Compound; Symmetry; Method; Remark; κ_L,min [W/m·K]
Ir₂PdNb₄Se₁₂; C2/m; ML-r2SCAN+rVV10; probably metallic, and in good metals electrons carry most of the heat; 0.467
LiAgHg₂I₄; I4₁/amd; ML-r2SCAN+rVV10; -; 0.234
GdAg₈In₂; C2/m; ML-r2SCAN; probably metallic, and in good metals electrons carry most of the heat; 0.509
BaMnPdAs₂; I4̄m2; ML-r2SCAN; probably metallic, and in good metals electrons carry most of the heat; 0.543
Sr₃YScSb₆P₄; P4/mmm; ML-r2SCAN; probably metallic, and in good metals electrons carry most of the heat; 0.547
Ba₂Au₂Ge; C2/c; ML-r2SCAN; probably metallic, and in good metals electrons carry most of the heat; 0.330
Ca₃Mg₂Ni₇; R3̄m; ML-r2SCAN; probably metallic, and in good metals electrons carry most of the heat; 0.96
Rb₂LiErF₆; Fm3̄m; ML-r2SCAN; -; 0.786
Pt4ZnAlAs; P4/mmm; ML-r2SCAN; probably metallic, and in good metals electrons carry most of the heat; 0.753
CaNiIrGe₂; I4̄m2; ML-r2SCAN; probably metallic, and in good metals electrons carry most of the heat; 0.798
Ca2MgAu4Zn3; P-4m2; ML-r2SCAN; probably metallic, and in good metals electrons carry most of the heat; 0.424
Sc₂FeRhC; P4/mmm; ML-r2SCAN; probably metallic, and in good metals electrons carry most of the heat; 1.24
Ag₂MgCuSe₄; I4̄; ML-r2SCAN+rVV10; probably metallic, and in good metals electrons carry most of the heat; 0.375
Ir₈Pt₂Zn; I4/m; ML-r2SCAN; probably metallic, and in good metals electrons carry most of the heat; 0.97
Sc₃YPd₂; Immm; ML-r2SCAN; probably metallic, and in good metals electrons carry most of the heat; 0.625
AuV₃O₈; C2; ML-r2SCAN+U; -; 0.636